Estimates for ideal, clean interfaces

We ran ML-r2SCAN+rVV10 on Cu3Au(110) on LaMg3(111) and found that its work per unit area to separate the interface into two free surfaces is 2.92 J/m^2.

We ran ML-r2SCAN+rVV10 on WSi2(001) on GaSb(100) (remark: this method failed a lab check: work of separation) and found that its work per unit area to separate the interface into two free surfaces is 1.76 J/m^2.

We ran ML-r2SCAN+rVV10 on P-3m1 Ag2F(10-10) on Fm-3m CaS(100) (remark: this method failed a lab check: work of separation) and found that its work per unit area to separate the interface into two free surfaces is 1.21 J/m^2.

We ran ML-r2SCAN+rVV10 on Cmcm YGe3(001) on C2221 BaNb2O6(010) (remark: this method failed a lab check: work of separation) and found that its work per unit area to separate the interface into two free surfaces is 0.88 J/m^2.

When Pnma MoO3(100) on Cc Ga2Se3(010) is calculated with ML-r2SCAN+rVV10, the work per unit area to separate the interface into two free surfaces is 0.31 J/m^2.

When ThTe(110) on Bi2MgO6(110) is calculated with ML-r2SCAN+rVV10 (remark: this method failed a lab check: work of separation), the work per unit area to separate the interface into two free surfaces is 7.13 J/m^2.

When Ag2BaGeS4(001) on SiO2(001) (P4_12_12) is calculated with ML-r2SCAN+rVV10, the work per unit area to separate the interface into two free surfaces is 1.6 J/m^2.

When AuSn(10-11) on LaH2(110) is calculated with ML-r2SCAN+rVV10, the work per unit area to separate the interface into two free surfaces is 1.88 J/m^2.

We ran ML-r2SCAN+rVV10 on Os(10-11) on Cu(110) and found that its work per unit area to separate the interface into two free surfaces is 4.14 J/m^2.

We ran ML-r2SCAN+rVV10 on VB(001) on LaCu2(0001) and found that its work per unit area to separate the interface into two free surfaces is 3.86 J/m^2.

We ran ML-r2SCAN+rVV10 on NiB(010) on Bi(01-12) and found that its work per unit area to separate the interface into two free surfaces is 1.37 J/m^2.

We ran ML-r2SCAN+rVV10 on the La2O3(0001)–Cu(001) interface (remark: this method failed a lab check: a work of adhesion's change between two substrates) and found that its reversible work per unit area to separate the interface into two free surfaces is 0.98 J/m^2.

We ran ML-r2SCAN+rVV10 on Yb(111) on ZrRu(100) and found that its work per unit area to separate the interface into two free surfaces is 3.3 J/m^2.

When TbTe(100) on Ir3Si(001) is calculated with ML-r2SCAN+rVV10, the work per unit area to separate the interface into two free surfaces is 2.88 J/m^2.

When LiGa(111) on ZrSi2(021) is calculated with ML-r2SCAN+rVV10, the work per unit area to separate the interface into two free surfaces is 1.19 J/m^2.

We ran ML-r2SCAN+rVV10 on NiSi(001) on CeO2(111) (remark: this method failed a lab check: work of separation) and found that its work per unit area to separate the interface into two free surfaces is 2.05 J/m^2.

We ran ML-r2SCAN+rVV10 on the YB-terminated YB2(11−21)–Pd(001) interface (remark: this method has passed no lab check, and failed one on pairs that react) and found that its reversible work per unit area to separate the interface into two free surfaces is 4.01 J/m^2.

When Pm-3n V3Sn(100) on I41/a CaWO4(101) is calculated with ML-r2SCAN+rVV10 (remark: this method failed a lab check: work of separation), the work per unit area to separate the interface into two free surfaces is 1.23 J/m^2.

We ran ML-r2SCAN+rVV10 on MoC(10-11) on YGe(010) and found that its work per unit area to separate the interface into two free surfaces is 3.35 J/m^2.

We ran ML-r2SCAN+rVV10 on P-4m2 InGaP2(100) [zincblende (110)] on I-42m Ag2ZnSnS4(001) and found that its work per unit area to separate the interface into two free surfaces is 0.59 J/m^2.

We ran ML-r2SCAN+rVV10 on Ga2Se3(010) on YScO3(100) and found that its work per unit area to separate the interface into two free surfaces is 1.13 J/m^2.

When Zr(0001) on Hf2Si(101) is calculated with ML-r2SCAN+rVV10, the work per unit area to separate the interface into two free surfaces is 3.53 J/m^2.

When NbP(001) on triclinic HfZrO4(101) [baddeleyite (-101)] is calculated with ML-r2SCAN+rVV10 (remark: this method failed a lab check: work of separation), the work per unit area to separate the interface into two free surfaces is 2.45 J/m^2.

When tetragonal MoO2(101) on TiAl3(112) is calculated with ML-r2SCAN+rVV10, the work per unit area to separate the interface into two free surfaces is 2.79 J/m^2.

When Mg(0001) on ZnSe(100) is calculated with ML-r2SCAN+rVV10 (remark: this method failed a lab check: work of separation), the work per unit area to separate the interface into two free surfaces is 0.7 J/m^2.

When ScGe(001) on Li2PdO2(001) is calculated with ML-r2SCAN+rVV10 (remark: this method failed a lab check: work of separation), the work per unit area to separate the interface into two free surfaces is 1.39 J/m^2.

When C2/m TaSb2(10-1) on Ibam SiS2(100) is calculated with ML-r2SCAN+rVV10 (remark: this method failed a lab check: work of separation), the work per unit area to separate the interface into two free surfaces is 0.17 J/m^2.

When P63/mmc Hf2S(10-10) on Im-3m Nb(110) is calculated with ML-r2SCAN+rVV10, the work per unit area to separate the interface into two free surfaces is 3.12 J/m^2.

We ran ML-r2SCAN+rVV10 on I4/mmm Ca4Sb2O(001) on Fm-3m RbI(100) and found that its work per unit area to separate the interface into two free surfaces is 0.23 J/m^2.

When SmSF(001) on InGaSb2(001) [zincblende (100)] is calculated with ML-r2SCAN+rVV10, the work per unit area to separate the interface into two free surfaces is 0.44 J/m^2.

We ran ML-r2SCAN+rVV10 on R-3m RbHoO2(0001) on P-3m1 Pd3P2S8(0001) and found that its work per unit area to separate the interface into two free surfaces is 0.56 J/m^2.

We ran ML-r2SCAN+rVV10 on Pd(110) on Sr3Ti2O7(001) (remark: this method failed a lab check: work of separation) and found that its work per unit area to separate the interface into two free surfaces is 1.65 J/m^2.